Machine-learning estimates, not calculations

| crystal | symmetry | system | functional | remark | result |
|---|---|---|---|---|---|
| rutile titanium(IV) oxide | - | Ti-site Sc adjacent to O-site F (ScTi–FO) | surrogate HSE | shallow levels aren't counted | (2+/0) charge transition level below the CBM 3.08 eV |
| rutile tin(IV) oxide | - | Co interstitial defect adjacent to Sn-site Mo (Coᵢ–Mo_{Sn}) | ML-predicted HSE | - | binding energy (energy cost of separating the pair) for p-type limit, E_F = E_v -1.97 eV |
| gallium mononitride (GaN) | - | Ga-site Y adjacent to Ga-site Li (YGa–LiGa) | ML-predicted HSE | - | binding energy (energy cost of separating the pair) for neutral pair from neutral constituents 0.35 eV |
| 4H-carborundum | No. 186 | C-site Se adjacent to C-site B (SeC–BC) | estimated HSE | shallow levels aren't counted | (+/0) charge transition level above the VBM 2.85 eV |
| bixbyite scandium sesquioxide | - | Sr hopping between interstitial positions, q=+2 | ML-predicted HSE | - | migration barrier 1.88 eV |
| beta-trisilicon tetranitride | - | Si-site Zr adjacent to N-site C (ZrSi–CN) | ML-estimated HSE | shallow levels aren't counted | (+/0) charge transition level below the CBM 4.51 eV |
| bulk 2H-tungsten(IV) sulfide | - | Nb hopping between interstitial positions, q=+3 | ML-estimated r²SCAN | - | migration barrier 1.37 eV |
| alpha-Al2O3 | R-3c | C on Al's site next to interstitial Na | ML-estimated HSE | shallow levels aren't counted | (2+/+) charge transition level below the CBM 3.78 eV |
| α-quartz silicon(IV) oxide | - | Si-site Zn adjacent to Si-site Ba (ZnSi–BaSi) | estimated HSE | - | binding energy (energy cost of separating the pair) for n-type limit, E_F = E_c -2.02 eV |
| elemental ruthenium (Ru) | - | diffusion of Ru-site H via Ru vacancies | ML-estimated r²SCAN | - | migration barrier 1.16 eV |
| hexagonal lanthanum sesquioxide | - | La-site Mg adjacent to La-site Ge (MgLa–GeLa) | ML-predicted HSE | - | binding energy (energy cost of separating the pair) for neutral pair from neutral constituents 3.65 eV |
| rhombohedral lanthanum aluminium oxide | No. 167 | Al-site Zr adjacent to La-site B (ZrAl–BLa) | surrogate HSE | - | binding energy (energy cost of separating the pair) for neutral pair from neutral constituents 1.41 eV |
| c-diindium trioxide | - | In-site Sn adjacent to In-site Fe (SnIn–FeIn) | ML-estimated HSE | shallow levels aren't counted | (+/0) charge transition level above the VBM 2.1 eV |
| gallium monoarsenide (GaAs) | - | F interstitial defect adjacent to Ga-site Sc (Fᵢ–Sc_{Ga}) | ML-estimated HSE | - | binding energy (energy cost of separating the pair) for E_F = E_v + E_g/2 0.39 eV |
| boron nitride (BN) | No. 216 | Cl interstitial defect adjacent to B-site Si (Clᵢ–Si_{B}) | ML-estimated HSE | - | binding energy (energy cost of separating the pair) for Si_{B}[+] + Clᵢ[0] → (Si_{B}–Clᵢ)[+] 0.37 eV |
| alpha-SnO | P4/nmm | Na on Sn's site next to P on O's site | ML-estimated HSE | - | binding energy (energy cost of separating the pair) for Na_{Sn}[−] + P_{O}[−] + 3 h⁺ → (Na_{Sn}–P_{O})[+] 0.88 eV |
| ceria (CeO2) | Fm-3m | C on Ce's site next to interstitial Li | estimated HSE | - | binding energy (energy cost of separating the pair) for C_{Ce}[4−] + Liᵢ[+] → (C_{Ce}–Liᵢ)[3−] 1.77 eV |
| diamond cubic Si | Fd-3m | interstitial Co next to interstitial vanadium (V, which isn't a vacancy) | estimated HSE | - | binding energy (energy cost of separating the pair) for Coᵢ[0] + vanadiumᵢ[0] → (Coᵢ–vanadiumᵢ)[0] 0.93 eV |
| tetragonal SrTiO3 | I4/mcm | Li on Ti's site next to Mo on Ti's site | estimated HSE | shallow levels aren't counted | (+/−) charge transition level above the VBM 0.96 eV |
| zirconium(IV) silicate (ZrSiO₄) | No. 141 | Si-site Ca adjacent to O-site C (CaSi–CO) | surrogate HSE | shallow levels aren't counted | (0/−) charge transition level above the VBM 4.07 eV |
| magnesium monoxide (MgO) | - | Cr interstitial defect adjacent to O-site F (Crᵢ–F_{O}) | surrogate HSE | shallow levels aren't counted | (3+/2+) charge transition level above the VBM 2.61 eV |
| wurtzite ZnO | P63mc | As on Zn's site next to Re on Zn's site | ML-estimated HSE | - | binding energy (energy cost of separating the pair) for As_{Zn}[+] + Re_{Zn}[+] → (As_{Zn}–Re_{Zn})[2+] -0.1 eV |
| aluminium nitride (AlN) | - | Al-site Si adjacent to Al-site Fe (SiAl–FeAl) | ML-estimated HSE | - | binding energy (energy cost of separating the pair) for p-type limit, E_F = E_v -0.37 eV |
| CuAu-I ordered InGaAs2 | P-4m2 | P on Ga's site next to Y on In's site, an ordered alloy | surrogate HSE | - | binding energy (energy cost of separating the pair) for P_{Ga}[0] + Y_{In}[0] → (P_{Ga}–Y_{In})[0] 0.19 eV |